Machine-learning estimates, not calculations

Formula	Symmetry	Case	Method	Remark	Result
indium(III) phosphide (InP)	-	F(P)-S(P) complex	ML-predicted DFT-HSE06	-	binding energy (positive if they attract) (Fermi level at mid-gap) -0.12 eV
polar orthorhombic hafnium dioxide	Pca2₁, orthorhombic	Al(Hf)-Nb(Hf) complex	estimated DFT-HSE06	shallow levels aren't counted	transition level below conduction band (+2/+1) 5.69 eV
diamond cubic Si	Fd-3m	Y on Si's site next to interstitial H	ML-DFT-HSE06	-	binding energy (positive if they attract) (Y_Si(0) + H_i(+1) → Y_Si–H_i(+1)) 1.03 eV
β-gallia	-	Li(Ga)-V(Ga) complex	ML-DFT-HSE06	shallow levels aren't counted	transition level above valence band (+1/0) 1.45 eV
orthorhombic nickel monosilicide	-	vacancy-mediated Li diffusion on the Si sublattice	ML-estimated DFT-r2SCAN	-	migration barrier 1.56 eV
beta-silicon nitride	P6₃/m, hexagonal	Cd(Si)-Mnᵢ complex	surrogate DFT-HSE06	-	binding energy (positive if they attract) (Fermi level at the conduction band's bottom) -0.32 eV
2H-MoS2	P63/mmc	Be on Mo's site next to C on S's site	estimated DFT-HSE06	shallow levels aren't counted	transition level below conduction band (-2/-3) 0.08 eV
4H-silicon carbide	P6₃mc, hexagonal	P(Si)-Pd(Si) complex	ML-predicted DFT-HSE06	-	binding energy (positive if they attract) (Fermi level at mid-gap) 0.52 eV
hafnium orthosilicate (HfSiO₄)	I4₁/amd, tetragonal	La(Hf)-V(O) complex	ML-predicted DFT-HSE06	shallow levels aren't counted	transition level above valence band (-1/-2) 6.66 eV
magnesia (MgO)	-	N(O)-Feᵢ complex	surrogate DFT-HSE06	shallow levels aren't counted	transition level above valence band (+3/+2) 0.67 eV
C	Fd-3m	Sb migration by the interstitial mechanism, diamond-cubic, charge +1	ML-DFT-HSE06	-	migration barrier 5.65 eV
wurtzite GaN	P63mc	Hf on Ga's site next to Mo on Ga's site	surrogate DFT-HSE06	-	binding energy (positive if they attract) (Hf_Ga(+1) + Mo_Ga(0) → Hf_Ga–Mo_Ga(+1)) 0.25 eV